Approximate values: calculated results with some random noise added.

The approximate HSE06 + spin-orbit coupling hole barrier from the first layer into the second for Hg0.125Cd0.875S0.5625Te0.4375/Hg0.375Cd0.625Se on ZnTe(110) is 0.0 eV.
The segregation energy (from the interior of Ge) for S in place of Ge or Si at the interface of Ge on Si(001) (1.69×10¹⁴ per cm²), according to approximate r2SCAN meta-GGA, is about -0.1 eV.
Question: For the interface of Ge with Si0.15625Ge0.8125Sn0.03125, pseudomorphic on Ge(001), what is the electron barrier from the first layer into the second in approximate HSE06 + spin-orbit coupling? Answer: -0.1 eV.
Q: What is the approximate dielectric-dependent hybrid + spin-orbit coupling electron barrier from the first layer into the second for β-Ga2O3/β-Al0.25Ga1.75O3 on β-Al0.5Ga1.5O3(010)? A: 0.29 eV.
The table lists the approximate r2SCAN+rVV10 work of separation for P63/mmc WSe2(0001)/Pmc21 InGaN2(010) [wurtzite (10-10)] as 0.8 J/m².
Result for the interface of InP0.75As0.25 with Al0.0625In0.9375P, pseudomorphic on InP(001), approximate HSE06 + spin-orbit coupling level, hole barrier from the first layer into the second: about 0.3 eV.
Within the approximate r2SCAN meta-GGA approximation, the free energy of segregation to grain boundaries for Li solute in Pd at 800 K takes the value about -0.03 eV.
Question: For Hf solute in hcp Co at 600 K, what is the segregation energy at the deepest site in approximate r2SCAN meta-GGA? Answer: about -0.7 eV.
Entry for CoSi2/O-terminated diamond(110) (remark: this method failed its lab check): approximate r2SCAN with HSE06 band edges electron barrier = 2.3 eV.
The approximate r2SCAN meta-GGA data give the segregation energy (from the interior of Si0.5Ge0.5) for Bi_Ge or Bi_Si at the Si0.5Ge0.5/Ge(001) heterointerface (1.55×10¹⁴/cm²) (remark: the alloy is an ordered stand-in) as about 0.08 eV.
When P4/nmm PrOI(001) on Fm-3m NiO(100) (remark: 4f levels left out) is treated with approximate r2SCAN+rVV10 with HSE06 band edges, the valence offset (film less substrate) is about -1.3 eV.
For the segregation energy (from the interior of GaAs) for indium substituted for aluminum or gallium at the interface between AlAs and the GaAs(001) substrate (0.78×10¹⁴/cm²), the approximate r2SCAN meta-GGA value is -0.10 eV.
The table lists the approximate r2SCAN+rVV10 with HSE06 band edges electron barrier from the lower sheet into the upper for 1L-InSe/1L-W0.75Mo0.25Te2 as -0.44 eV.
